{"compound": "Al(110)/SiO2(110) [I-42d]", "method": "ML-r²SCAN+rVV10", "remark": "this method failed a lab check", "W_sep [J/m^2]": 1.59}